1. Li2Bi4Te (R-3m): ML-r2SCAN plasma frequency 2.04 eV